## RbSc₄F₁₃ [I4̄, No. 82]
ML-DFT-r2SCAN results
refractive index: 1.593

## ErWO₄Cl [C2/m, No. 12]
ML-DFT-r2SCAN results
refractive index: 1.84

## Cd2Y2Te5 [P-3m1]
ML-r²SCAN and r²SCAN+rVV10 results
refractive index: 2.85

## MnTiSiO₅ [Pnnm, No. 58]
ML-HSE06, on the structure from r²SCAN+U, of the electrons alone, at long wavelengths results
refractive index: 1.92

## KMg₃Cu₃Te₁₀ [P6₃/mmc, No. 194]
ML-DFT-HSE06 results
refractive index: 3.24

## Ti₂Ni₃P₃H₄O₁₂ [Pmc2₁, No. 26]
ML-HSE06, on the structure from r²SCAN, of the electrons alone, at long wavelengths results
refractive index: 1.81

## ZnAl₂GeN₄ [I4̄2m, No. 121]
ML-r²SCANh, of the electrons alone, at long wavelengths results
refractive index: 2.16

## PbZr₇O₁₆ [P1, No. 1]
ML-DFT-r2SCAN results
refractive index: 2.26